Surrogate-model predictions for known or invented materials (not calculations)

## SrBi2O4(100) [C2/m] with an InSb(110) [F-43m] overlayer, fit 2
ML-r²SCAN+rVV10 results
remark: this method failed a lab check
work per unit area to separate the interface into two free surfaces: 0.3 J/m^2

## V3Ga9N4 (space group P1)
ML-r²SCAN results
unscreened plasma frequency: 2.6 eV

## hexagonal InPtSr (space group No. 189)
ML-r²SCAN results
unscreened plasma frequency ω_p from the r²SCAN functional: 3.9 eV

## orthorhombic Cd2Ta8CaSiB6 (space group No. 62)
ML-r²SCAN results
unscreened plasma frequency: 2.7 eV

## Er3O4Br (space group Cmcm)
ML-r²SCAN results
low-frequency dielectric constant: 12

## YTa (space group I41/a), (110) surface
ML-r²SCAN results
vacuum work function: 3.0 eV

## NaYbS2(10-14) [R-3m] with a HgCdO2(11-1) [C2/m] overlayer, fit 2
ML-r²SCAN+rVV10 results
remark: this method failed a lab check
work per unit area to separate the interface into two free surfaces: 0.8 J/m^2

## Y4Mg3Ru (space group P4/mmm)
ML-r²SCAN results
bulk modulus B: 51 GPa

## W2B on 3C-SiC(001)
ML-r²SCAN with HSE06 band edges results
remark: this method failed a lab check
n-type SBH: 0.5 eV

## amorphous Si78B12Mg7K3 oxide
ML-r²SCAN with HSE06's shift results
remark: a learned potential made the glass; this method failed a lab check
predicted Tauc gap: 7.4 eV

## monoclinic ZnB2MoO6 (space group No. 15)
ML-r²SCAN+U results
remark: without LO-TO splitting
highest phonon wavenumber at q = 0 (without LO–TO splitting): 1228 cm-1

## trigonal In2Zr2Hf3N2 (space group No. 164)
ML-r²SCAN results
shear elastic modulus: 83 GPa

## Rb2TeSe4 (space group C2/m), (100) surface
an ML model of the study of adsorption in HSE06+D4 (starting from r²SCAN+rVV10's structures) results
energy of adsorption of sulfur from D4-corrected HSE06: 0.3 eV

## monoclinic Nb4Y5La7O28 (space group No. 6)
ML-HSE results
predicted E_g: 4.6 eV

## Si0.67Ta0.16Y0.11Ti0.06O1.877N0.099 glass
ML-r²SCAN results
remark: a learned potential made the glass
energy of formation: -2.9 eV/atom

## orthorhombic Pb3Hf7N2(010) (space group No. 65)
ML-r²SCAN results
surface formation energy: 0.4 J/m^2

## monoclinic Fe7Ge3(31-1) (space group No. 12)
ML-r²SCAN results
surface formation energy: 1.5 J/m^2

## Ti3Fe2In (space group P4/mmm)
ML-r²SCAN results
unscreened plasma frequency: 3.5 eV

## Sr2Pd3O8 (space group C2/m)
ML-r²SCAN, quasi-harmonic to first order results
average linear CTE at room temperature (r2SCAN): 6 ppm/°C

## (Al2O3)0.29(SrO)0.49(SiO2)0.219 glass
ML-r²SCAN results
remark: a learned potential made the glass
energy of formation: -3.2 eV/atom

## Pt3W on an amorphous Al2O3 substrate, interfacial oxygen 4.5 nm⁻²
ML-r²SCAN results
remark: a learned potential made the glass; this method failed a lab check
effective metal work function: 5.7 eV

## tetragonal Ni3Fe8CdO16 (space group No. 87)
ML-r²SCAN results
bulk modulus B: 187 GPa

## trigonal CdCuLaAs2 (space group No. 156)
ML-HSE results
predicted E_g: 0.8 eV

## BaMn4F11 (space group P21), (10-2) surface
ML-r²SCAN results
surface formation energy: 0.5 J/m^2

## (GeO2)0.715(SnO2)0.249(B2O3)0.036 glass
ML-r²SCAN results
remark: a learned potential made the glass
static dielectric constant: 8

## orthorhombic Bi2Hg12Se3S12(130) (space group No. 63), from the bulk band edges
ML-r²SCAN+rVV10 results
valence band maximum below the vacuum level: 5.6 eV

## Cr3Si on 3C-SiC(001)
ML-r²SCAN with HSE06 band edges results
remark: this method failed a lab check
n-type SBH: 0.4 eV

## ZnO(10-10) with a V3Si overlayer
ML-r²SCAN with HSE06 band edges results
remark: this method failed a lab check
n-type SBH: -0.1 eV

## GdBi7O12 (space group Pban)
ML-HSE results
high-frequency dielectric constant: 5.1

## orthorhombic CaNb2O6 (calcium metaniobate) (space group No. 55), Ca vacancy (Va_Ca) diffusion, ion charge: 2, path: the easiest
ML-HSE06 on a learned potential's paths results
diffusion barrier: 2.3 eV

## (SiO2)0.54(MgO)0.4(SrO)0.06 glass
ML-r²SCAN results
remark: a learned potential made the glass
energy of formation: -3.0 eV/atom

## α-Ga2O3(0001) with a Ti2Ga3 overlayer
ML-r²SCAN with HSE06 band edges results
remark: this method failed a lab check
n-type SBH: 0.3 eV